Neural-network predictions for possibly hypothetical materials

Crystal & Space group & Theory & Result \\
\hline
Ni$_3$Cu$_7$ & C2/m, no. 12 & ML-r²SCAN & Im ε$_{inter}$ at ħω = 5 eV 5.90 \\
Co(CO$_3$)(O$_2$) & P1, no. 1 & ML-r2SCAN+U & magnetic energy difference ΔE = E$_{other}$ − E$_{FM}$ (lowest-energy other order) -29 meV per magnetic atom \\
LaZn$_2$InAl & I$\bar{4}$m2, no. 119 & ML-r²SCAN & elastic anisotropy (universal index) 0.262 \\
SrGaAl$_9$ & P6$_3$/mmc, no. 194 & ML-r²SCAN & Q$_{LSP}$ (−ε′/ε″) at 633 nm 1.01 \\
RaS3 & P21212 & ML-r2SCAN+rVV10 and r2SCAN & max. shear d coefficient 5.4 pC/N \\
GeBPO$_5$ & P2$_1$2$_1$2$_1$, no. 19 & ML-r²SCAN & Fröhlich α (holes) 6.4 \\
KC$_{12}$(ClF$_6$) & P$\bar{1}$, no. 2 & ML-r2SCAN+rVV10 & ρ 2.26 g/cm³ \\
Cu2ZnTiS4 & I-4, no. 82 & ML-HSE & ρ 4.03 g/cm³ \\
C$_{14}$H$_{13}$NO$_6$Cd & P$\bar{1}$, no. 2 & ML-r2SCAN + spin-orbit coupling & r2SCAN gap with SOC 3.42 eV \\
junction between AlGaSb (Al fraction 0.25) and InGaSb (In fraction 0.5625), strained to GaSb (001) & - & ML-HSE06 + spin-orbit coupling & predicted band gap E$_g$ of In$_{0.5625}$Ga$_{0.4375}$Sb 0.252 eV \\
YSrO$_2$F & C2/m, no. 12 & ML-r²SCAN & r2SCAN band gap before spin-orbit correction 4.33 eV \\
HfCa3N & P-3 & ML-r²SCAN & ρ 3.61 g/cm³ \\